Surrogate-model predictions

When tetragonal MnPt(001) on top of cubic ZnAl2O4(100) is calculated with estimated r²SCAN+rVV10 (remark: this method failed a lab check: work of separation), the work of separation W_sep is 2.76 J/m^2.
We ran estimated r²SCAN+rVV10 on monoclinic TaSe3(001) on top of tetragonal NbAs(001) and found that its work of separation W_sep is 3.37 J/m^2.
We ran estimated r²SCAN+rVV10 on cubic HoRh(110) on top of tetragonal Ni2B(101) and found that its work of separation W_sep is 3.7 J/m^2.
When hexagonal MoP(10-10) on top of cubic Cu(111) is calculated with estimated r²SCAN+rVV10, the work of separation W_sep is 2.95 J/m^2.
We ran estimated r²SCAN+rVV10 on cubic InSb(110) on top of tetragonal Cu2S(101) and found that its work of separation W_sep is 0.63 J/m^2.
We ran estimated r²SCAN+rVV10 on hexagonal Co(0001) on top of tetragonal PaAs2(001) and found that its work of separation W_sep is 2.78 J/m^2.
When Fe(110) on V-ended V3Si(001) (A15 structure) is calculated with estimated r²SCAN+rVV10 (remark: this method has passed no lab check, and failed one on pairs that react), the work of separation W_sep is 4.94 J/m^2.
We ran estimated r²SCAN+rVV10 on hexagonal Mg(10-10) on top of hexagonal NbGe2(10-10) and found that its work of separation W_sep is 1.8 J/m^2.